{"compound": "Hf2CSe", "space_group": "P63/mmc", "system": "(10-12) surface", "method": "ML-RPBE", "hydrogen adsorption energy calculated with the RPBE functional [eV]": -1.1}
{"compound": "cubic AlNi₂Te₄", "space_group": "Fd3̄m", "system": "(100) slab", "method": "ML-RPBE", "adsorption energy of OH calculated with the RPBE functional [eV]": 0.2}
{"compound": "monoclinic IKO₆Sr₂", "space_group": "P2₁/c", "system": "(100) slab", "method": "ML-RPBE", "hydrogen adsorption energy calculated with the RPBE functional [eV]": -0.5}
{"compound": "cubic OSc₃", "space_group": "Pm3̄m", "system": "(211) slab", "method": "ML-RPBE", "nitrogen adsorption energy calculated with the RPBE functional [eV]": -3.5}
{"compound": "tetragonal AgS₂Sb", "space_group": "P4₁22", "system": "(110) slab", "method": "ML-RPBE", "oxygen adsorption energy calculated with the RPBE functional [eV]": 1.7}
{"compound": "SnAu2", "space_group": "I-43m", "system": "(111) surface", "method": "ML-RPBE", "hydrogen adsorption energy calculated with the RPBE functional [eV]": 0.3}
{"compound": "Ni8CuB2", "space_group": "C2/m", "system": "(11-1) surface", "method": "ML-RPBE", "adsorption energy of COOH calculated with the RPBE functional [eV]": -1.0}
{"compound": "Lu8Al4GeAs11", "space_group": "Cm", "system": "(001) surface", "method": "an ML model of the study of adsorption in HSE06+D4 (starting from r2SCAN's structures)", "adsorption energy E_ads of CO calculated using HSE06 with the D4 dispersion correction [eV]": -0.9}
{"compound": "AuPm3O6", "space_group": "P-1", "system": "(110) surface", "method": "ML-RPBE", "nitrogen adsorption energy calculated with the RPBE functional [eV]": 2.3}
{"compound": "rhombohedral C₄Nb₃Ni", "space_group": "R3̄m", "system": "(011̄8) slab", "method": "an ML model of the study of adsorption in HSE06+D4 (starting from r2SCAN's structures)", "energy change on oxygen adsorption using the HSE06 hybrid functional with Grimme's D4 dispersion [eV]": 0.0}
{"compound": "cubic CCrFe₂Nb₃", "space_group": "Fd3̄m", "system": "(111) slab", "method": "ML-RPBE", "oxygen adsorption energy calculated with the RPBE functional [eV]": -2.4}
{"compound": "hexagonal AlN₃V₂Zr₂", "space_group": "P6₃/mmc", "system": "(101̄0) slab", "method": "ML-RPBE", "adsorption energy of OH calculated with the RPBE functional [eV]": -1.4}